Estimates from a network trained on simulations (not calculations).

We ran ML-HSE06 on monoclinic K$_5$Re$_2$As$_3$O$_{10}$ (space group No. 11) and found that its ε$_∞$ is 3.24.

We ran ML-HSE06 on cubic MgCo$_2$O$_4$ (magnesium cobaltite) (space group No. 227) and found that its ε$_∞$ is 4.67.